Learned estimates of DFT results for known or invented materials (not calculations).

Cd3Ta/a-ZrO2 by ML-DFT (r2SCAN) (remark: a learned potential made the glass; this method failed a lab check) -> effective work function 3.86 eV
cubic MgZrF6(100) surface, from the bulk band edges by ML-hybrid DFT (HSE06) -> ionization potential 11.87 eV
Au(001) on LaInO3(001) (orthorhombic perovskite structure) by ML-r²SCAN+rVV10 with HSE06 band edges -> electron barrier 2.17 eV
ScIn4Ga2Ge in P21/m by ML-DFT (r2SCAN) -> bulk modulus 56 GPa
V2Ni in I4/mcm, neutral Ni vacancy, Ni-rich by ML-DFT (r2SCAN) -> formation energy 2.60 eV
Zn2ScAlS5 in P3m1, antisite Al on the Zn sublattice, in the growth that favours it most by ML-r²SCAN+rVV10 with HSE06 band edges (remark: further charges may be stable) -> formation energy with Fermi level in mid gap -0.52 eV
Pt3P4 in P21/c by ML-DFT (r2SCAN) -> mean linear thermal expansion at 300 K 5.5 ppm/K
FeCuAl4 in Amm2 by ML-DFT (r2SCAN) -> shear modulus 78 GPa
Ti8SnSi7 in P-1, neutral vacant Si site, Si-rich by ML-DFT (r2SCAN) -> formation energy 2.40 eV
ZnB2Te4 in I-4 by ML-DFT (r2SCAN) -> mean lattice thermal conductivity with one isotope of each element at 300 K by the Boltzmann equation in r2SCAN 9.9 W/(m K)
scandium(III) telluride (001) [Fddd] covered by boron phosphide (110) [F-43m] by ML-r²SCAN+rVV10 with HSE06 band edges -> valence offset (film less substrate) -0.67 eV
Al5Cr2Fe3Ag10O20 in P-3m1 by ML-r²SCAN+U -> electron effective mass 1.90 m_e
indium(101) on orthorhombic perovskite-structured calcium stannate (001) by ML-r²SCAN+rVV10 with HSE06 band edges -> electron barrier 0.63 eV
GaSb in P63mc, B replacing Ga, in the growth that favours it most by ML-r²SCAN+rVV10 with HSE06 band edges (remark: further charges may be stable) -> formation energy with Fermi level in mid gap 1.52 eV
Sb2TeSe3 in P1 by ML-DFT (r2SCAN) (remark: without LO-TO splitting) -> highest zone-center phonon 219 cm-1
Cd0.75Mg0.25Se/Hg0.0625Zn0.9375Te heterojunction, pseudomorphic on GaSb(110) by ML-HSE06 with spin–orbit coupling (remark: this method failed a lab check) -> hole barrier from the first layer into the second -1.05 eV